Learned estimates of DFT results for real and hypothetical materials (not calculations)

SnZnGeSe4 (space group Ama2) by ML-r²SCAN+rVV10 → largest gap in the vibrational density of states (VDOS) 19 cm⁻¹
SmYF2 (space group Pm) by ML-r²SCAN+rVV10 → largest gap in the vibrational density of states (VDOS) 14 cm⁻¹
cubic Sr2ZrSnO6 (space group Fm-3m) by ML-r2SCAN meta-GGA → largest gap in the vibrational density of states (VDOS) 153 cm⁻¹
orthorhombic ZrCu2CS3O3 (space group Pnma) by ML-r2SCAN meta-GGA → largest gap in the vibrational density of states (VDOS) 822 cm⁻¹
monoclinic AgAuSeS3 (space group P21/m) by ML-r2SCAN meta-GGA → largest gap in the vibrational density of states (VDOS) 36 cm⁻¹
trigonal Mg2Ni9Ge8 (space group P-31m) by ML-r2SCAN meta-GGA → largest gap in the vibrational density of states (VDOS) 2 cm⁻¹
orthorhombic RhOs2 (space group Pnnm) by ML-r2SCAN meta-GGA → largest gap in the vibrational density of states (VDOS) 0 cm⁻¹
monoclinic LaTeO4F (space group C2/m) by ML-r2SCAN meta-GGA → largest gap in the vibrational density of states (VDOS) 305 cm⁻¹
Sc4PoSe8 (space group F-43m) by ML-r2SCAN meta-GGA → largest gap in the vibrational density of states (VDOS) 10 cm⁻¹
orthorhombic Mg14NiCaO16 (space group Pmmm) by ML-r²SCAN+U → largest gap in the vibrational density of states (VDOS) 10 cm⁻¹
LaBi2O4Cl (space group P4/mmm) by ML-r2SCAN meta-GGA → largest gap in the vibrational density of states (VDOS) 0 cm⁻¹
monoclinic Zr2Se3S3 (space group Pm) by ML-r2SCAN meta-GGA → largest gap in the vibrational density of states (VDOS) 129 cm⁻¹
cubic CuMnCr4S8 (space group F-43m) by ML-r2SCAN meta-GGA → largest gap in the vibrational density of states (VDOS) 11 cm⁻¹
Ca2CoIrO6 (space group P-1) by ML-r²SCAN+U → largest gap in the vibrational density of states (VDOS) 48 cm⁻¹
monoclinic Mn2PtO6 (space group C2/m) by ML-r²SCAN+rVV10 → largest gap in the vibrational density of states (VDOS) 25 cm⁻¹
monoclinic Mg2Be2TeS3 (space group C2) by ML-r²SCAN+rVV10 → largest gap in the vibrational density of states (VDOS) 39 cm⁻¹